Approximate values from a learned model for possibly hypothetical materials (not simulated directly)

tetragonal KMgAs (P4/nmm, #129); ML-r²SCAN; mean linear CTE at room temperature: 20.2 10⁻⁶/K
Nb3Pd (Pm-3n); ML-r2SCAN, quasi-harmonic to first order; average linear CTE at room temperature (r2SCAN): 6.8 10⁻⁶/K
orthorhombic Ag$_{2}$HPt (Cmcm, #63); ML-r²SCAN; mean linear CTE at room temperature: 16.6 10⁻⁶/K
tetragonal Cu$_{5}$Zn$_{3}$O$_{8}$ (P4/mmm, #123); ML-r2SCAN, quasi-harmonic to first order; average linear CTE at room temperature (r2SCAN): 9.1 10⁻⁶/K
monoclinic CaSn$_{3}$O$_{7}$ (Cc, #9); ML-r2SCAN, quasi-harmonic to first order; average linear CTE at room temperature (r2SCAN): 4.7 10⁻⁶/K
triclinic La$_{2}$Pt$_{2}$O$_{5}$ (P1, #1); ML-r²SCAN; mean linear CTE at room temperature: 7.1 10⁻⁶/K
orthorhombic SrLa$_{3}$Si$_{4}$ (Imm2, #44); ML-r2SCAN, quasi-harmonic to first order; average linear CTE at room temperature (r2SCAN): 10.9 10⁻⁶/K
Ca2HfCN3F3 (P-1); ML-r2SCAN, quasi-harmonic to first order; average linear CTE at room temperature (r2SCAN): 12.5 10⁻⁶/K